Cu₂ZnGeTe₂Cr₂ (C2), Si-on-Te substitution (Si_Te), in the growth limit that most favours this defect
functional: ML-r2SCAN with HSE06 band edges
remark: further charges may be stable
defect formation energy ΔHD,q (q = -1, EF = EV): 2.18 eV